tetragonal BeCdTe2 (I-42d) by ML-r²SCAN+rVV10 → vibrational free energy (298 K) -29 meV/atom
monoclinic SrCa4P8 (C2/m), temperature: 300 K by ML-DFT-r2SCAN → lattice thermal conductivity (c) 5 W/(m K)
Y3Al5O12 (110) deposited on PtS (110), coincidence cell 3 by ML-r²SCAN+rVV10 → interface dipole -1.7 eV
NaAgMnTe2 (P3m1) by ML-r²SCAN+rVV10 → distance to the next valence band of its spin 0.01 eV